These calculated values have been blurred a little, so none is exact

crystal, symmetry, system, method, remark, result
hexagonal La₂O₃, -, Y_La–Al_La complex, approximate HSE, the host may rearrange around Al_La–Y_La(+1), transition level above valence band (+1/0) 0.26 eV
monoclinic HfO₂, P2₁/c, Sc_Hf–Mg_Hf complex, approximate HSE, the host may rearrange around Mg_Hf–Sc_Hf(+1), transition level above valence band (+1/0) 0.19 eV
bixbyite In₂O₃, -, Ga_In–Al_In complex, approximate HSE, -, transition level above valence band (+1/0) 0.44 eV
beta-Si₃N₄, P6₃/m, Si_N center, approximate HSE, -, transition level above valence band (+2/+1) 0.31 eV
α-quartz GeO₂, P3₁21, Y_Ge center, approximate HSE, Y_Ge can rearrange into a lower defect, transition level above valence band (0/-1) 2.37 eV
beta-Ga₂O₃, -, Ge_Ga–C_O complex, approximate HSE, C_O–Ge_Ga(+5) may not be converged; the host may rearrange around C_O–Ge_Ga(+5), transition level above valence band (+5/+1) 1.64 eV
ordered Hf₀.₅Zr₀.₅O₂, Pc, "Ta_Hf–Si_Hf complex, alloy with ordered site occupancy", approximate HSE, -, transition level above valence band (+2/+1) 0.94 eV
cubic Sc2O3, Ia-3, N on O's site next to a vacancy of O, approximate HSE, -, transition level above valence band (+2/+1) 2.07 eV